Machine-learning estimates for materials that may not exist (not simulated directly).

When V on Be's site in BeSnAsP (I212121) (in the growth that favours it most) is calculated with ML-r2SCAN with HSE06 band edges (remark: further charges may be stable), the defect formation energy E^f for a mid-gap Fermi level is 1.5 eV.
We ran ML-DFT-HSE06 on Sr$_3$Ge$_2$S$_7$ (P2$_1$/c) and found that its high-frequency dielectric constant is 4.6.
When Li on Ca's site in CaAl2O4 (P21/m) is calculated with ML-DD-RSH-CAM (remark: further charges may be stable), the (0/1-) CTL above the VBM is 2.0 eV.
When the Pt(001)/Ti-terminated 211 MAX-structured Ti$_2$SnC(0001) interface is calculated with ML-r2SCAN+rVV10 (remark: this method failed a lab check), the interfacial work of separation is 6.3 J/m².
We ran ML-r2SCAN+rVV10 with HSE06 band edges on cubic PbSe(100) grown on cubic ScF$_3$(100) and found that its VBO (PbSe relative to ScF$_3$) is 6.4 eV.
We ran ML-DFT-PBEsol on YMg$_2$SnAuO$_7$ (P2$_1$/c) and found that its estimated bandgap energy is 1.8 eV.
We ran ML-r2SCAN+rVV10 with HSE06 band edges on a cubic RuAl(110) contact to CdGa$_2$O$_4$(110) (Fd$\bar{3}$m) (remark: this method failed a lab check) and found that its electron Schottky barrier is 0.1 eV.
We ran ML-r2SCAN with hybrid band edges on amorphous Zr2Ta2O9 on GaN (remark: a learned potential made the glass; this method failed a lab check) and found that its electron barrier height is 1.3 eV.
When melt-quenched amorphous (SnO$_2$)$_{0.407}$(ZnO)$_{0.286}$(HfO$_2$)$_{0.209}$(Ga$_2$O$_3$)$_{0.099}$ is calculated with ML-r2SCAN+rVV10 (remark: a learned potential made the glass), the elastic modulus (E) is 123 GPa.
We ran ML-DFT-r2SCAN on ZnP$_2$ (P2$_1$/c) and found that its average lattice thermal conductivity κ$_L$ at room temperature without isotope scattering (Boltzmann transport equation, r2SCAN) is 19 W m-1 K-1.
When P4/nmm BaHCl(101) on I41/a SrWO4(001) is calculated with ML-r2SCAN+rVV10 with HSE06 band edges, the VBO (BaHCl relative to SrWO$_4$) is 2.0 eV.
When melt-quenched amorphous (SiO$_2$)$_{0.742}$(Ta$_2$O$_5$)$_{0.258}$ is calculated with ML-r2SCAN+rVV10 (remark: a learned potential made the glass), the dens. is 4.4 g/cm³.
We ran ML-DFT-r2SCAN on melt-quenched amorphous Ni$_{52}$Si$_{18}$N$_{30}$ (at.%) (remark: a learned potential made the glass) and found that its dens. is 6.2 g/cm³.
When the (010) surface of Pt$_4$Ge (Cmmm) is calculated with ML-DFT-r2SCAN, the work function φ is 5.4 eV.
We ran ML-r2SCAN with HSE06 band edges on Pt$_5$Ga$_3$/Si(100), with interfacial S (remark: this method failed a lab check) and found that its electron Schottky barrier is 0.5 eV.
When KNb$_2$CS$_2$ (R$\bar{3}$m) is calculated with ML-r2SCAN, quasi-harmonic to first order, the r2SCAN-calculated average linear thermal expansivity at room temperature is 12 ppm/K.
When tetragonal Si$_3$Ge(210) [diamond structure (310)] on hexagonal Zn(0001) is calculated with ML-r2SCAN+rVV10 (remark: this method failed a lab check), the interfacial work of separation is 1.5 J/m².
We ran ML-r2SCAN+U and HSE06 on CaMg2VF8 (Cmmm) and found that its high-frequency dielectric constant is 2.0.
When the (111) surface of LiRaP (Pnma) (from the bulk band edges) is calculated with ML-DFT-r2SCAN, the ionization energy is 2.4 eV.
When NbCrMn$_2$Fe$_2$Al$_2$ (P$\bar{4}$m2) is calculated with ML-DFT-r2SCAN, the K$_0$ is 111 GPa.
When SnS monolayer on a Pd(100) electrode is calculated with ML-r2SCAN+rVV10 with HSE06 band edges (remark: this method failed a lab check), the electron Schottky barrier is 0.8 eV.
When melt-quenched amorphous Ti$_{48}$Al$_7$B$_{45}$ (at.%) is calculated with ML-DFT-r2SCAN (remark: a learned potential made the glass), the formation energy is -0.5 eV per atom.
When R-3m KDyS2(0001) on Pbca PdS2(001) is calculated with ML-r2SCAN+rVV10 (remark: this method failed a lab check), the interfacial work of separation is 0.3 J/m².
When Ag$_3$NTeO$_3$ (Aea2) is calculated with ML-DFT-r2SCAN, the ΔH$_f$ is -0.2 eV per atom.
We ran ML-r2SCAN+rVV10 on melt-quenched amorphous (SnO$_2$)$_{0.663}$(ZnO)$_{0.245}$(GeO$_2$)$_{0.071}$(In$_2$O$_3$)$_{0.02}$ (remark: a learned potential made the glass) and found that its formation energy is -1.7 eV per atom.
When melt-quenched amorphous Ge$_{16}$As$_3$Te$_{81}$ (at.%) is calculated with an ML model of a learned potential, the dens. is 5.4 g/cm³.
We ran ML-r2SCAN+rVV10 on orthorhombic PbZrO$_3$(001) on rhombohedral NaHoS$_2$(10$\bar{1}$4) (remark: this method failed a lab check) and found that its interfacial work of separation is 1.8 J/m².
We ran ML-r2SCAN+rVV10 on LuZnHfN$_3$ (R3m) and found that its valence-band hole effective mass is 0.6 mₑ.
When SrPt6Ga4 (P-6m2) is calculated with ML-DFT-r2SCAN, the G is 51 GPa.
When La$_6$Ta$_3$Cr$_2$Co$_2$N$_{13}$ (Cmmm) is calculated with ML-DFT-r2SCAN, the G is 104 GPa.
When Ba$_2$YTiO$_5$ (Cm) is calculated with ML-DFT-r2SCAN, the ΔH$_f$ is -3.3 eV per atom.
We ran ML-DFT-r2SCAN on the (121) surface of Ca2Rh3Ga5 (Ibam) and found that its surface energy σ is 1.2 J/m².